# Neural-network predictions

Formula & Symmetry & Method & ΔE$_f$ with SOC [eV per atom] \\
\hline
Hf3Zr3BC5 & C2/m & ML-r2SCAN & -0.9 \\